Calculated results with some random noise added

With approximate DFT-r2SCAN, we obtain for Pt migration by the vacancy mechanism in Mo in Im-3m (bcc, on Mo's site, paired with a vacancy of Mo) a 3D migration energy barrier Em of 1.21 eV.

With approximate DFT-r2SCAN, we obtain for Pt migration by the interstitial mechanism in CdTe in F-43m (zinc-blende, charge 0) a 3D migration energy barrier Em of 0.69 eV.

Calculations on diffusion of the In_Ag-Vac_Ag complex in fcc Ag in Fm-3m with approximate DFT-r2SCAN yield a 3D migration energy barrier Em of 1.07 eV.

With approximate DFT-HSE06, we obtain for diffusion of interstitial gold in zinc-blende SZn in F-43m (1+ charge state) a 3D migration energy barrier Em of 1.01 eV.

With approximate DFT-HSE06, we obtain for W migration by the interstitial mechanism in GaSb in F-43m (zinc-blende, charge 0) (remark: At the highest saddle the closed shell isn't the lowest electronic state; If the spin changes on the way, to 2 unpaired electrons, the barrier in r2SCAN in the smaller cell could be as low as 1.24 eV; In r2SCAN, in the smaller cell, this record's own spin lies at only 1.50 eV at the highest saddle of the path with 2 unpaired electrons; If the spin changes on the way, to 4 unpaired electrons, the barrier in HSE06 could be as low as 1.10 eV) a 3D migration energy barrier Em of 1.86 eV.

Calculations on diffusion of interstitial zirconium in wurtzite BeO in P63mc (2+ charge state) with approximate DFT-r2SCAN (remark: If the spin changes on the way, to 2 unpaired electrons, the barrier in r2SCAN could be as low as 1.98 eV) yield a migration energy for two-dimensional diffusion in the (0 0 1) plane of 2.32 eV.

Calculations on In migration by the interstitial mechanism in Cu2O in Pn-3m (cuprite, charge +1) with approximate DFT-HSE06 yield a 3D migration energy barrier Em of 0.67 eV.

Calculations on diffusion of interstitial boron in hcp Ti in P63/mmc with approximate DFT-r2SCAN yield a migration energy for two-dimensional diffusion in the (0 0 1) plane of 1.29 eV.